At the ML-r²SCAN level, iron-aluminum-boron amorphous alloy (76 at.% Fe, 7 at.% Al and 17 at.% B) (remark: a learned potential made the glass; the modulus is about 15% above a fully relaxed glass's) shows a Young's modulus of 164 GPa. At the ML-r²SCAN level, amorphous zirconium-nitrogen (71 at.% Zr and 29 at.% N) (remark: a learned potential made the glass; the modulus is about 15% above a fully relaxed glass's) shows a Young's modulus of 135 GPa. According to ML-r²SCAN+rVV10, amorphous In52Sn31Zn17 oxide (remark: a learned potential made the glass) has a Young's modulus of 112 GPa. According to ML-r²SCAN+rVV10, a-Nb<sub>21.1</sub>Mg<sub>14.1</sub>O<sub>61</sub>N<sub>3.9</sub> (remark: a learned potential made the glass) has a Young's modulus of 97 GPa. At the ML-r²SCAN+rVV10 level, a-Ti<sub>15.7</sub>Zr<sub>13</sub>Si<sub>4.7</sub>O<sub>66.7</sub> (remark: a learned potential made the glass) shows a Young's modulus of 119 GPa. At the ML-r²SCAN+rVV10 level, amorphous hafnium-tellurium-sulfur (32 at.% Hf, 19 at.% Te and 49 at.% S) (remark: a learned potential made the glass) shows a Young's modulus of 48.6 GPa. At the ML-r²SCAN level, zirconium-niobium-boron amorphous alloy (43 at.% Zr, 43 at.% Nb and 14 at.% B) (remark: a learned potential made the glass; the modulus is about 15% above a fully relaxed glass's) shows a Young's modulus of 92 GPa. According to ML-r²SCAN+rVV10, a-Hf<sub>18.4</sub>La<sub>12</sub>Zr<sub>4.9</sub>O<sub>64.7</sub> (remark: a learned potential made the glass) has a Young's modulus of 116 GPa.